{"formula": "orthorhombic WTiInN2", "sg": "Cmcm", "xc": "ML-DFT (r2SCAN)", "formation enthalpy [eV/atom]": -0.8}
{"formula": "SrMg6Al4InPt", "sg": "I4mm", "xc": "ML-DFT (r2SCAN)", "formation enthalpy [eV/atom]": -0.3}